{"formula": "LaYCu8Pt", "sg": "P-3m1, #164", "xc": "ML-DFT-r2SCAN", "formation energy [eV/atom]": -0.3}
{"formula": "Ca3Sc3InPbSe4S6", "sg": "P-1, #2", "xc": "ML-r²SCAN+rVV10", "formation energy [eV/atom]": -1.9}
{"formula": "ScGa8Al2", "sg": "P4/mmm, #123", "xc": "ML-DFT-r2SCAN", "formation energy [eV/atom]": -0.1}
{"formula": "Rb2CdSnTe4", "sg": "I-42m, #121", "xc": "ML-r²SCAN+rVV10", "formation energy [eV/atom]": -0.8}